a-SiNaTiOx (Si:Na:Ti = 67:23:10); ML-r2SCAN+rVV10 (remark: a learned potential made the glass); gravimetric density 2.41 g cm⁻³
a-AlSiHfTiOx (Al:Si:Hf:Ti = 42:27:26:5); ML-r2SCAN+rVV10 (remark: a learned potential made the glass); gravimetric density 4.73 g cm⁻³
amorphous La84Ca16 oxide; ML-r2SCAN+rVV10 (remark: a learned potential made the glass); gravimetric density 5.77 g cm⁻³
a-Sn–Te–S (27 at.% Sn, 45 at.% Te and 28 at.% S); ML-r2SCAN+rVV10 (remark: a learned potential made the glass); gravimetric density 5.17 g cm⁻³
a-TaTiGeSiOx (Ta:Ti:Ge:Si = 41:32:18:9); ML-r2SCAN+rVV10 (remark: a learned potential made the glass); gravimetric density 5.44 g cm⁻³
amorphous W–Mo–Y alloy (45 at.% W, 39 at.% Mo and 16 at.% Y); ML-r2SCAN (remark: a learned potential made the glass); gravimetric density 12.16 g cm⁻³
a-HfLaZrOx (Hf:La:Zr = 44:31:25); ML-r2SCAN+rVV10 (remark: a learned potential made the glass); gravimetric density 7.38 g cm⁻³
amorphous Fe–Ti–B alloy (57 at.% Fe, 38 at.% Ti and 5 at.% B); ML-r2SCAN (remark: a learned potential made the glass); gravimetric density 6.24 g cm⁻³